Calculated results with some random noise added

{"compound": "hexagonal BN", "system": "pair made of a Si substitutional on B and a B-on-N antisite defect", "method": "approximate HSE", "pair binding energy for B_N′ + Si_B^• -> (B_N-Si_B)^× (energy cost of separating the pair) [eV]": 1.78}
{"compound": "diamond cubic Si", "space_group": "Fd-3m", "system": "pair made of a N substitutional and a Ga substitutional", "method": "approximate HSE", "pair binding energy for neutral pair from neutral constituents (energy cost of separating the pair) [eV]": 1.89}
{"compound": "ZB InP", "system": "pair made of a Se substitutional on P and a Cd substitutional on In", "method": "approximate HSE", "pair binding energy for EF = Ev + Eg/2 (energy cost of separating the pair) [eV]": 0.66}
{"compound": "wurtzite ZnO", "space_group": "P6_3mc", "system": "pair made of a Sn substitutional on Zn and an Al substitutional on Zn", "method": "approximate HSE", "pair binding energy for p-type limit, EF = Ev (energy cost of separating the pair) [eV]": -0.98}
{"compound": "GeO2", "space_group": "P3_121", "system": "Hf_i diffusion, α-quartz, 2+ charge state", "method": "approximate r²SCAN", "remark": "The program warned of excitonic_instability at the lowest form or on the highest hop, so an electronic state may not be the lowest; At the highest saddle the closed shell isn't the lowest electronic state", "migration energy along [0 0 1] [eV]": 2.55}
{"compound": "ZrSiO4", "space_group": "I4_1/amd", "system": "H_i diffusion, zircon-type, 1- charge state", "method": "approximate r²SCAN", "3D migration energy barrier Em [eV]": 0.66}
{"compound": "wurtzite GaN", "space_group": "P63mc", "system": "Ca on Ga's site next to Ca on Ga's site", "method": "approximate HSE", "pair binding energy for Ca_Ga′ + Ca_Ga^× -> (Ca_Ga-Ca_Ga)′ (energy cost of separating the pair) [eV]": 0.28}
{"compound": "Al2O3", "space_group": "C2/m", "system": "N migration by the vacancy mechanism, θ-phase, on O's site, paired with a vacancy of O, charge +1", "method": "approximate r²SCAN", "migration energy along [0 1 0] [eV]": 2.84}